Surrogate-model predictions

When MgAu(110) deposited on Si(111) is calculated with estimated r²SCAN+rVV10 (remark: this method failed a lab check: work of separation), the work of separation is 2.35 J/m².
We ran estimated r²SCAN+rVV10 on Fm-3m Co2MnGe(100) on P-421m BaS3(100) (remark: this method failed a lab check: work of separation) and found that its work of separation is 2.51 J/m².